At the ML-r²SCAN+rVV10 level, CdAs2(100) [I4122] covered by RbTbSe2(0001) [R-3m] shows a d_min (film–substrate) of 2.83 Å.
At the ML-r²SCAN+rVV10 level, NaYS2(10-14) [R-3m] covered by Al(100) [Fm-3m] shows a d_min (film–substrate) of 2.47 Å.
According to ML-r²SCAN+rVV10, P6422 TaSi2(10-11) on P63/m Nb3Te4(10-10) has a d_min (film–substrate) of 2.54 Å.
At the ML-r²SCAN+rVV10 level, ScTaO4(110) [P2/c] covered by Pd5B2(100) [C2/c] shows a d_min (film–substrate) of 1.80 Å.
At the ML-r²SCAN+rVV10 level, LaBO3(101) [Pnma] covered by Ti6O(10-10) [P-31c] shows a d_min (film–substrate) of 2.01 Å.
According to ML-r²SCAN+rVV10, P4/nmm ZrSiSe(001) on I-42m NiSi3P4(101) has a d_min (film–substrate) of 2.58 Å.
According to ML-r²SCAN+rVV10, Pnma Ni3B(001) on P213 FeSi(100) has a d_min (film–substrate) of 2.08 Å.
According to ML-r²SCAN+rVV10, CaMg2Sb2(0001) [P-3m1] covered by Sn(110) [I41/amd] has a d_min (film–substrate) of 2.90 Å.
According to ML-r²SCAN+rVV10, NbIr3(111) [Pm-3m] covered by Ti6O(10-10) [P-31c] has a d_min (film–substrate) of 2.45 Å.
According to ML-r²SCAN+rVV10, TaRu(101) [P4/mmm] covered by CaMoO4(001) [I41/a] has a d_min (film–substrate) of 2.00 Å.
According to ML-r²SCAN+rVV10, SrS(100) [Fm-3m] covered by LaZn(111) [Pm-3m] has a d_min (film–substrate) of 2.67 Å.
At the ML-r²SCAN+rVV10 level, Cmcm ZrSi2(001) on P-3m1 MgAl2C2(0001) shows a d_min (film–substrate) of 2.04 Å.
According to ML-r²SCAN+rVV10, Sr2B2O5(001) [P21/c] covered by Ti2C(100) [Fd-3m] has a d_min (film–substrate) of 2.00 Å.
At the ML-r²SCAN+rVV10 level, P63/mmc BN(0001) on P63/mmc Ru(0001), fit 3 shows a d_min (film–substrate) of 2.33 Å.
According to ML-r²SCAN+rVV10, P-62m TaN(11-20) on Fdd2 PtF4(010) has a d_min (film–substrate) of 1.98 Å.
At the ML-r²SCAN+rVV10 level, Fm-3m NaBr(110) on F-43m ZrCoBi(100) shows a d_min (film–substrate) of 2.64 Å.